Approximate values: calculated results with some random noise added.

The table lists the approximate r2SCAN+rVV10 with HSE06 band edges ΔE$_{v}$ (CuCrO$_{2}$ relative to BeO) for the CuCrO$_{2}$(11$\bar{2}$0)/BeO(10$\bar{1}$0) interface as 2.80 eV.
The approximate HSE06+SOC data give the ΔE$_{v}$ (ZnS$_{0.75}$Te$_{0.25}$ relative to Ge) for the junction between ZnS$_{1-x}$Te$_{x}$ (x = 0.25) and Ge (substrate: Ge(110)) as -1.20 eV.
Density functional theory with approximate r²SCAN puts the segregation energy at the most favourable site for the Mg impurity in Cu at T = 400 K at -0.50 eV.
With exchange and correlation described by approximate r²SCAN, the migration barrier in the (0 0 1) plane for La migration by the vacancy mechanism in GaN (P63mc, wurtzite, on Ga's site, paired with a vacancy of Ga, charge -3) is about 2.8 eV.
The approximate HSE06 value of the E$_{c}$ − ε(8+/6+) for Ta replacing Zr adjacent to N replacing O in m-ZrO$_{2}$ (remark: N_O–Ta_Zr(+8) may not be converged; N_O–Ta_Zr(+6) may not be converged) is 4.96 eV.
[approximate HSE06] The migration energy barrier along the [0 0 1] direction for migration of the Be interstitial in GeO$_{2}$ (P4$_{2}$/mnm, rutile, doubly positive) is 1.21 eV.
The approximate r²SCAN binding energy of the complex ((C$_\text{Al}$-Zn$_\text{Al}$)$^{•••}$ from C$_\text{Al}^{••}$ + Zn$_\text{Al}^{•}$, energy released on pairing) for Zn replacing Al adjacent to C replacing Al in alpha-Al$_{2}$O$_{3}$ is -0.03 eV.
Estimated binding energy of the complex ((Mg$_\text{B}$-N$_\text{B}$)$^{•}$ from Mg$_\text{B}^{×}$ + N$_\text{B}^{•}$, energy released on pairing) for antisite N on the B sublattice adjacent to Mg replacing B in h-BN (P6$_{3}$/mmc) (approximate HSE06): about 1.89 eV.
With exchange and correlation described by approximate r²SCAN, the activation energy of diffusion for V$_\text{Ti}$-mediated Zr$_\text{Ti}$ diffusion in Ti (P6$_{3}$/mmc, hcp) is about 2.65 eV.
For a system consisting of an interstitial C atom adjacent to Zn on a lattice site in diamond cubic Si (remark: Zn_Si–C_i(0) can rearrange into a lower defect; Zn_Si–C_i(0) has rearranged away from the named sites; the host may rearrange around Zn_Si–C_i(0); Zn_Si–C_i can rearrange into a lower defect), the approximate HSE06 binding energy of the complex (neutral pair from neutral constituents, energy released on pairing) is 2.02 eV.
As for a Ti vacancy adjacent to Nb replacing Ti in tetragonal SrTiO$_{3}$ (remark: sensitive to the host's soft mode; the perfect host can distort, which the reference lacks; the host may rearrange around Nb_Ti–v_Ti(0); Nb_Ti–v_Ti can rearrange into a lower defect), the metastable E$_{c}$ − ε(0/-) with approximate HSE06 comes out at about 2.1 eV.
The approximate r²SCAN number for the unrelaxed work of separation of the interface between crystalline HfN and amorphous HfO$_{2}$, with 2 interfacial O atoms per nm² (remark: a learned potential made the glass) is about 4.57 J/m².
The approximate r²SCAN number for the ΔG$_{seg}$ at grain boundaries of Tl in Pd at 400 K is -0.34 eV.
Checked the approximate r2SCAN with HSE06 band edges p-type barrier height for ScIn3 on AlN(0001) (remark: this method failed its lab check) and got about 3.8 eV.
For Mg replacing In adjacent to Al replacing In in cubic In$_{2}$O$_{3}$, we find the approximate r²SCAN binding energy of the complex ((Al$_\text{In}$-Mg$_\text{In}$)′ from Al$_\text{In}^{×}$ + Mg$_\text{In}$′, energy released on pairing) to be about -0.1 eV.
According to approximate HSE06, the binding energy of the complex (neutral pair from neutral constituents, energy released on pairing) for an interstitial H atom adjacent to Si replacing Al in rhombohedral LaAlO$_{3}$ equals about 2.32 eV.
The value we adopt for the approximate HSE06 E$_{c}$ − ε(2+/0) of an O vacancy adjacent to Ge replacing Zr in monoclinic ZrO$_{2}$ is 2.14 eV.
With exchange and correlation described by approximate r2SCAN (VASP, cutoff ev: 450, grain ang: 13, mesh ang: 32, relaxed ang: 9), the segregation energy per point defect for a Σ27(115) grain boundary in Co with Si for its tight atom is 0.11 eV.
